# Approximate values from a learned model for real and hypothetical materials (not first-principles results)

ML-r2SCAN+rVV10 predicts that C10H5F5Fe in P21/m has an average electron effective mass of 5 m_0.
ML-DFT-HSE06 gives Sc5TaIrO12 in No. 12 an average electron effective mass of 6 m_0.
ML-DFT-r2SCAN gives Sr2Pd(OH)6 in No. 65 an average electron effective mass of 2.0 m_0.
ML-r2SCAN+U gives Ga2AsCrO6 in P-1 an average electron effective mass of 1.8 m_0.
ML-r2SCAN+U+rVV10 gives CsKMnI4 in No. 11 an average electron effective mass of 1.2 m_0.
ML-DFT-r2SCAN predicts that Na2W4O13 in P21 has an average electron effective mass of 1.2 m_0.
ML-r2SCAN+rVV10 gives AgP3S2 in No. 164 an average electron effective mass of 0.6 m_0.
ML-r2SCAN+rVV10 predicts that C14H14N4S2 in P21/c has an average electron effective mass of 5 m_0.
ML-r2SCAN+U predicts that MnCoF4 in No. 30 has an average electron effective mass of 11 m_0.
ML-DFT-r2SCAN predicts that BiRuO4 in No. 129 has an average electron effective mass of 1.1 m_0.
ML-DFT-r2SCAN predicts that Bi2ScInO6 in No. 146 has an average electron effective mass of 0.9 m_0.
ML-r2SCAN+rVV10 gives C18H32MnN2O8P2 in No. 2 an average electron effective mass of 8 m_0.